crystal  method  remark  result
Y₀.₆Hf₀.₄O₁.₇/MoS₂ monolayer heterojunction  ML-r2SCAN with hybrid band edges  a learned potential made the glass; this method failed a lab check  CBO (barrier for electrons) 3.24 eV
a-Nb₀.₂₃Ge₀.₁Se₀.₆₇  ML-r2SCAN+rVV10  a learned potential made the glass  ρ 4.63 g/cc
MgGa₂ contact on CdSe (0001)  ML-r2SCAN  -  specific interfacial energy -0.35 J m⁻²
amorphous Ta74Zr16Ge10 oxide  ML-r2SCAN  a learned potential made the glass  zero-frequency dielectric constant 17.8